{"formula": "Li6Zr6HF18", "sg": "P1", "xc": "ML-r2SCAN and HSE06", "largest longitudinal component of the piezoelectric stress tensor in any direction [C/m2]": 0.4}
{"formula": "ordered Mg0.5Zn0.5S", "sg": "I-42d", "xc": "ML-r2SCAN", "largest longitudinal component of the piezoelectric stress tensor in any direction [C/m2]": 0.3}
{"formula": "Cr2FeTeO6", "sg": "P1", "xc": "ML-r2SCAN+U and HSE06", "largest longitudinal component of the piezoelectric stress tensor in any direction [C/m2]": 1.1}
{"formula": "Ba2Lu2O5", "sg": "Ima2", "xc": "ML-r2SCAN", "largest longitudinal component of the piezoelectric stress tensor in any direction [C/m2]": 0.5}
{"formula": "CaRh2F8", "sg": "I422", "xc": "ML-r2SCAN", "largest longitudinal component of the piezoelectric stress tensor in any direction [C/m2]": 0.0}
{"formula": "MgGa2Te4", "sg": "I-4", "xc": "ML-r2SCAN+rVV10 and r2SCAN", "largest longitudinal component of the piezoelectric stress tensor in any direction [C/m2]": 0.1}
{"formula": "Ba2UMn2MoF13", "sg": "P-62m", "xc": "ML-r2SCAN+U and HSE06", "largest longitudinal component of the piezoelectric stress tensor in any direction [C/m2]": 0.3}
{"formula": "BaNbAsO6", "sg": "P312", "xc": "ML-r2SCAN", "largest longitudinal component of the piezoelectric stress tensor in any direction [C/m2]": 0.2}